Estimates for ideal, clean interfaces

[surrogate r2SCAN+rVV10] tantalum hemicarbide (0001)/Sb2Te2Se(0001) (remark: this method failed a lab check: work of separation): work of separation = 2.51 J/m²
[surrogate r2SCAN+rVV10] Ti5Te4(110)/thorium(100): work of separation = 1.69 J/m²
[surrogate r2SCAN+rVV10] yttrium(0001) on a monoclinic tungsten trioxide-structured tungsten trioxide (001) substrate (remark: this method failed a lab check: a work of adhesion's change between two substrates): work of separation = 3.85 J/m²
[surrogate r2SCAN+rVV10] Pa-3 PdSb2(110) on P3121 BeF2(10-11) (remark: this method failed a lab check: work of separation): work of separation = 0.51 J/m²
[surrogate r2SCAN+rVV10] P42/mnm RuO2(100) on Pbcn MgTe2O5(110) (remark: this method failed a lab check: work of separation): work of separation = 0.66 J/m²
[surrogate r2SCAN+rVV10] YRh2(111)/rhombohedral lanthanum aluminate (10-11) (remark: this method failed a lab check: work of separation): work of separation = 2.19 J/m²
[surrogate r2SCAN+rVV10] vanadium dihydride (110)/zinc orthostannate (001) [spinel (100)] (remark: this method failed a lab check: work of separation): work of separation = 2.3 J/m²
[surrogate r2SCAN+rVV10] Hf2Te(100)/trigonal germanium dioxide (10-10) (remark: this method failed a lab check: work of separation): work of separation = 2.8 J/m²